| compound | space group | theory | static relative permittivity |
|---|---|---|---|
| Mg1 O6 Sr1 Te1 | P312 | ML-r²SCAN+U | 8.8 |